Estimated by a model fitted to DFT

Calculations on Pt3Si(11-1) (C2/m) deposited on TaSi2(10-10) (P6422) with ML-estimated r2SCAN+rVV10 yield an ideal work of separation (W_sep) of 3.9 J/m^2.

Calculations on AlN(10-10) (P63mc) deposited on KAlF4(001) (P4/mbm) with ML-estimated r2SCAN+rVV10 yield an ideal work of separation (W_sep) of 0.38 J/m^2.

Calculations on Ce(111) on TaN(10−10) (tungsten carbide structure) with ML-estimated r2SCAN+rVV10 (remark: this method has passed no lab check, and failed one on pairs that react) yield a separation work of 3.14 J/m^2.

Calculations on NdHg(110) (Pm-3m) deposited on SiO2(10-10) (P3221) with ML-estimated r2SCAN+rVV10 (remark: this method failed a lab check: work of separation) yield an ideal work of separation (W_sep) of 2.84 J/m^2.

With ML-estimated r2SCAN+rVV10, we obtain for Pb(100) (Fm-3m) deposited on Cu15Si4(100) (I-43d) an ideal work of separation (W_sep) of 1.7 J/m^2.

With ML-estimated r2SCAN+rVV10, we obtain for R3m NiS(11-20) on Fm-3m YB12(110) an ideal work of separation (W_sep) of 2.43 J/m^2.

Calculations on P6/mmm LaGa2(10-11) on P-3m1 MgAl2C2(0001) with ML-estimated r2SCAN+rVV10 (remark: this method failed a lab check: work of separation) yield an ideal work of separation (W_sep) of 1.46 J/m^2.

With ML-estimated r2SCAN+rVV10, we obtain for Pm-3m AuZn(110) on P63/m AcCl3(10-10) (remark: this method failed a lab check: work of separation) an ideal work of separation (W_sep) of 0.35 J/m^2.

Calculations on Rh(111) (Fm-3m) deposited on W2B(001) (I4/mcm) with ML-estimated r2SCAN+rVV10 yield an ideal work of separation (W_sep) of 6.14 J/m^2.

Calculations on Hf2S(0001) (P63/mmc) deposited on SnF3(111) (Fm-3m) with ML-estimated r2SCAN+rVV10 (remark: this method failed a lab check: work of separation) yield an ideal work of separation (W_sep) of 2.2 J/m^2.

Calculations on ZnTe(110) (F-43m) deposited on BN(0001) (P63/mmc) with ML-estimated r2SCAN+rVV10 yield an ideal work of separation (W_sep) of 0.23 J/m^2.

Calculations on CaMg2Sb2(10-11) (P-3m1) deposited on BeO2H2(011) (P212121) with ML-estimated r2SCAN+rVV10 yield an ideal work of separation (W_sep) of 0.65 J/m^2.

Calculations on NbAu2(10-11) (P6/mmm) deposited on Ta2C(0001) (P-3m1) with ML-estimated r2SCAN+rVV10 yield an ideal work of separation (W_sep) of 4.68 J/m^2.

Calculations on Ir(110) (Fm-3m) deposited on RhSi(111) (P213) with ML-estimated r2SCAN+rVV10 yield an ideal work of separation (W_sep) of 4.53 J/m^2.

Calculations on V3Sn(110) (Pm-3n) deposited on Ta2N(10-10) (P-31m) with ML-estimated r2SCAN+rVV10 yield an ideal work of separation (W_sep) of 5.28 J/m^2.

Calculations on TiSb2(110) (I4/mcm) deposited on Co2FeGa(100) (Fm-3m) with ML-estimated r2SCAN+rVV10 yield an ideal work of separation (W_sep) of 2.78 J/m^2.